Estimates, from a fitted model

For each compound: ML-estimated band gap [eV]; ML-estimated highest zone-centre phonon frequency [cm⁻¹]; ML-estimated atomic volume [Å^3]; ML-estimated high-frequency dielectric constant; ML-estimated incompressibility [GPa]
FeGeTe3: 0.44, 282, 27, 14, 32.7
Y2O2.94Ni0.06: 5.15, 620, 14.8, 3.5, 148
orthorhombic Y4InSbSe9 [Aea2, #41]: 1.44, 250, 25, 8, 56
K2TlBr5: 2.37, 192, 35, 3.5, 12.9
TaAgCu2Se4: 2.27, 274, 24, 6.0, 32.0
Cs2Pd0.1Pt2.9S4: 1.83, 402, 27, 5.9, 24.5
Mg0.92Mn0.08SbSe3: 1.25, 274, 25, 9, 32.9
Yb4Se3O4: 1.60, 450, 17.1, 6.7, 101
ReSeO5: 3.31, 1027, 14.6, 4.1, 25.6
Mo2SCu0.1Br1.9: 1.34, 460, 23, 7.0, 27.3
AsSr: 0.71, 226, 31, 7.2, 45.8
Ag2Ge0.98Si0.02Te3 [Cc]: 0.23, 267, 30, 15, 36.7
ZnGa2SiSe6: 2.70, 443, 24, 6.5, 45.3
CuInS0.33Se1.67: 1.01, 303, 24, 8.0, 58
Ga1.5Al0.5Te3: 1.22, 353, 31, 9, 31.2
LiGa2CuSe4: 2.14, 357, 22, 6.2, 56
Ga0.4PIn0.6: 1.84, 364, 23, 9, 76
CsSm0.94La0.06CdTe3: 1.77, 170, 38, 6.3, 18.9
Na3GaAs2: 1.10, 271, 24, 7.5, 30.0
In2Bi3S7I: 1.56, 302, 25, 10, 36.1
Rb3Y(BO3)2 [Pnnm]: 5.08, 1325, 16.1, 2.7, 55
K0.99Li0.01TaO3: 3.54, 571, 12.7, 4.7, 189
orthorhombic C4H19K19Hg7N4S19 [Cmcm, #63]: 2.70, 2155, 21, 3.7, 16.6
Cu0.4Mn0.6GeO3: 2.65, 831, 11.7, 3.7, 105
GaP0.15N0.85: 2.78, 681, 12.6, 5.8, 174
CdBr: 2.69, 184, 29, 4.7, 21.2
InP0.3N0.7: 0.66, 541, 18.0, 8, 105
BeGeAg2Se4: 2.00, 480, 23, 7.2, 57
HfH4Se2S2: 2.31, 2316, 19.1, 4.6, 13.8
K3.88Cs0.12HgP2: 1.46, 351, 36, 4.9, 18.5
Ba2Zn0.16Cd0.04B2S5.2: 3.44, 974, 24, 4.4, 32.9
cubic ZnSe0.95Te0.05 [F-43m, #216]: 2.55, 218, 23, 6.1, 63